Machine-learning estimates, not calculations

Task: estimate the ML-predicted HSE result for an As(Zn)-Zn(i) pair in ZnO (remark: shallow levels aren't counted).
Answer: (1+/2+) charge transition level above the VBM 2.11 eV